A fitted model's guesses for materials that may not exist

two-layer CrS₂ slab by ML-r²SCAN+rVV10 (remark: this method failed a lab check) => work of separation 0.387 J/m²